Estimated by a model fitted to DFT

* baddeleyite-type HfO<sub>2</sub>, tungsten substituting for hafnium complexed with manganese in an interstitial position (W<sub>Hf</sub>–Mn<sub>i</sub>): ML-estimated HSE06 (remark: shallow levels aren't counted) donor level (+1/0) above E<sub>v</sub> 3.7 eV
* alpha-Al<sub>2</sub>O<sub>3</sub> in R-3c, sulfur substituting for oxygen complexed with tantalum substituting for aluminum (S<sub>O</sub>–Ta<sub>Al</sub>): ML-predicted HSE06 (remark: shallow levels aren't counted) triple acceptor level (−2/−3) above E<sub>v</sub> 7.95 eV